Estimated by a model fitted to DFT

At the ML-estimated r²SCAN+rVV10 level, cubic Mg2Si (110) on β-Li3Sb (100) shows a work of interfacial separation of 0.96 J m-2.
At the ML-estimated r²SCAN+rVV10 level, rhombohedral Ca2AsI (10-11) on tetragonal Bi2O2Se (103) shows a work of interfacial separation of 0.76 J m-2.